# Learned estimates of DFT results for possibly hypothetical materials

According to ML-r²SCAN, Ta4V2Zn9Cu2Rh4 (C2/m) has a rms Fermi velocity of 2.6 ×10⁵ m/s.

According to ML-r²SCAN, Sr2Cu3Pt4 (Fmmm) has a resistivity times mean free path along best axis of 18 ×10⁻¹⁶ Ω m².